Properties predicted by machine learning:

triclinic FeVO4 [P-1], Tb dopant on a vanadium site (Tb_V), under the most favorable growth conditions for the defect by ML-r2SCAN with HSE06 band edges (remark: further charges may be stable) -> formation energy with Fermi level at valence band top (charge -1) 5.90 eV
monoclinic Sr3CuPtO6 [C2/c], H interstitial (H_i), under the most favorable growth conditions for the defect by ML-r2SCAN with HSE06 band edges (remark: further charges may be stable) -> formation energy with Fermi level at valence band top (charge -1) 3.89 eV
orthorhombic CsTaB2O6 [Pmn2_1], N dopant on an O site (N_O), under the most favorable growth conditions for the defect by ML-r2SCAN with HSE06 band edges (remark: further charges may be stable) -> formation energy with Fermi level at valence band top (charge -1) 4.94 eV
orthorhombic MgZnSe2 [Pmn2_1], Pr dopant on a Zn site (Pr_Zn), under the most favorable growth conditions for the defect by ML-r2SCAN+rVV10 with HSE06 band edges (remark: further charges may be stable) -> formation energy with Fermi level at valence band top (charge -1) 5.52 eV
rhombohedral MgPdF6 [R-3], F vacancy (V_F), under the most favorable growth conditions for the defect by ML-r2SCAN with HSE06 band edges (remark: further charges may be stable) -> formation energy with Fermi level at valence band top (charge -1) 5.46 eV
monoclinic GdInF4 [C2/c], H interstitial (H_i), under the most favorable growth conditions for the defect by ML-r2SCAN with HSE06 band edges (remark: further charges may be stable) -> formation energy with Fermi level at valence band top (charge -1) 3.77 eV
orthorhombic CsAs2Se3 [Pnma], P dopant on a Se site (P_Se), under the most favorable growth conditions for the defect by ML-r2SCAN+rVV10 with HSE06 band edges (remark: further charges may be stable) -> formation energy with Fermi level at valence band top (charge -1) 2.12 eV
ZnTe [F-43m], Al on Zn's site, in the growth that favours it most by ML-r2SCAN+rVV10 with HSE06 band edges (remark: further charges may be stable) -> formation energy with Fermi level at valence band top (charge -1) 3.56 eV
monoclinic Na2Cu4S3 [C2/m], As dopant on a S site (As_S), under the most favorable growth conditions for the defect by ML-r2SCAN with HSE06 band edges (remark: further charges may be stable) -> formation energy with Fermi level at valence band top (charge -1) 1.00 eV
rhombohedral KCd4SbP2 [R-3m], P vacancy (V_P), under the most favorable growth conditions for the defect by ML-r2SCAN+rVV10 with HSE06 band edges (remark: further charges may be stable) -> formation energy with Fermi level at valence band top (charge -1) 1.83 eV
tetragonal CuBSe2 [I-42d], Fe dopant on a Cu site (Fe_Cu), under the most favorable growth conditions for the defect by ML-r2SCAN with HSE06 band edges (remark: further charges may be stable) -> formation energy with Fermi level at valence band top (charge -1) 3.84 eV
rhombohedral MgCO3 [R-3c], Tm dopant on a Mg site (Tm_Mg), under the most favorable growth conditions for the defect by ML-r2SCAN with HSE06 band edges (remark: further charges may be stable) -> formation energy with Fermi level at valence band top (charge -1) 8.93 eV
rhombohedral GdMgPO [R-3m], Mg vacancy (V_Mg), under the most favorable growth conditions for the defect by ML-r2SCAN with HSE06 band edges (remark: further charges may be stable) -> formation energy with Fermi level at valence band top (charge -1) 2.94 eV
rhombohedral PtS2 [R-3m], Br dopant on a S site (Br_S), under the most favorable growth conditions for the defect by ML-r2SCAN+rVV10 with HSE06 band edges (remark: further charges may be stable) -> formation energy with Fermi level at valence band top (charge -1) 3.63 eV
trigonal BiSnAsO6 [P-31c], H interstitial (H_i), under the most favorable growth conditions for the defect by ML-r2SCAN with HSE06 band edges (remark: further charges may be stable) -> formation energy with Fermi level at valence band top (charge -1) 4.38 eV
tetragonal InGaAs2 [I-42d], H interstitial (H_i), under the most favorable growth conditions for the defect by ML-r2SCAN+rVV10 with HSE06 band edges (remark: further charges may be stable) -> formation energy with Fermi level at valence band top (charge -1) 2.97 eV
triclinic ZnAuF5 [P-1], F vacancy (V_F), under the most favorable growth conditions for the defect by ML-r2SCAN with HSE06 band edges (remark: further charges may be stable) -> formation energy with Fermi level at valence band top (charge -1) 4.67 eV
orthorhombic CaAg2SiSe4 [I222], H interstitial (H_i), under the most favorable growth conditions for the defect by ML-r2SCAN+rVV10 with HSE06 band edges (remark: further charges may be stable) -> formation energy with Fermi level at valence band top (charge -1) 1.29 eV
NbO(VO4) [P4/n], interstitial O, in the growth that favours it most by ML-r2SCAN with HSE06 band edges (remark: further charges may be stable) -> formation energy with Fermi level at valence band top (charge -1) 5.13 eV
Ag2CdSnSe2S2 [Fmm2], Ag vacancy, in the growth that favours it most by ML-r2SCAN with HSE06 band edges (remark: further charges may be stable) -> formation energy with Fermi level at valence band top (charge -1) 0.91 eV
rhombohedral Sb2Te2O [R-3m], Sn dopant on a Sb site (Sn_Sb), under the most favorable growth conditions for the defect by ML-r2SCAN+rVV10 with HSE06 band edges (remark: further charges may be stable) -> formation energy with Fermi level at valence band top (charge -1) 0.62 eV
monoclinic LaNbO4 [C2/c], Cr dopant on a Nb site (Cr_Nb), under the most favorable growth conditions for the defect by ML-r2SCAN with HSE06 band edges (remark: further charges may be stable) -> formation energy with Fermi level at valence band top (charge -1) 3.08 eV
rhombohedral HgBAsS [R3m], Cl dopant on a S site (Cl_S), under the most favorable growth conditions for the defect by ML-r2SCAN with HSE06 band edges (remark: further charges may be stable) -> formation energy with Fermi level at valence band top (charge -1) 2.57 eV
monoclinic MgP2O6 [C2/c], Al dopant on a Mg site (Al_Mg), under the most favorable growth conditions for the defect by ML-r2SCAN with HSE06 band edges (remark: further charges may be stable) -> formation energy with Fermi level at valence band top (charge -1) 8.61 eV
tetragonal CaZn2AgBiTe4S [I-4], Au dopant on a Bi site (Au_Bi), under the most favorable growth conditions for the defect by ML-r2SCAN+rVV10 with HSE06 band edges (remark: further charges may be stable) -> formation energy with Fermi level at valence band top (charge -1) 1.61 eV
cubic Ga3AlSb4 [P-43m], Mg dopant on a Ga site (Mg_Ga), under the most favorable growth conditions for the defect by ML-r2SCAN+rVV10 with HSE06 band edges (remark: further charges may be stable) -> formation energy with Fermi level at valence band top (charge -1) 0.88 eV
tetragonal Ga2SbSe4 [P4/nnc], As dopant on a Se site (As_Se), under the most favorable growth conditions for the defect by ML-r2SCAN+rVV10 with HSE06 band edges (remark: further charges may be stable) -> formation energy with Fermi level at valence band top (charge -1) 1.72 eV
monoclinic SrZn2(AsO4)2 [P2_1/c], N dopant on an O site (N_O), under the most favorable growth conditions for the defect by ML-r2SCAN with HSE06 band edges (remark: further charges may be stable) -> formation energy with Fermi level at valence band top (charge -1) 6.57 eV
orthorhombic SrLaInO4 [Pca2_1], H interstitial (H_i), under the most favorable growth conditions for the defect by ML-r2SCAN with HSE06 band edges (remark: further charges may be stable) -> formation energy with Fermi level at valence band top (charge -1) 4.81 eV
Ag2CdSnS4 [I-4], Ag vacancy, in the growth that favours it most by ML-r2SCAN with HSE06 band edges (remark: further charges may be stable) -> formation energy with Fermi level at valence band top (charge -1) 1.28 eV
hexagonal LaSeF [P6_3/mmc], H interstitial (H_i), under the most favorable growth conditions for the defect by ML-r2SCAN with HSE06 band edges (remark: further charges may be stable) -> formation energy with Fermi level at valence band top (charge -1) 4.14 eV
gamma-Ba4Ta2O9 [P6_3/m], H interstitial (H_i), under the most favorable growth conditions for the defect by ML-r2SCAN with HSE06 band edges (remark: further charges may be stable) -> formation energy with Fermi level at valence band top (charge -1) 4.96 eV